formula & theory & remark & density [g/cm3] \\
\hline
glassy Se$_{63}$Ge$_{18}$Sb$_{15}$S$_4$ & ML-r²SCAN+rVV10 & a learned potential made the glass & 4.48 \\
amorphous Zr52Nb30Hf18 oxide & ML-r²SCAN+rVV10 & a learned potential made the glass & 5.92 \\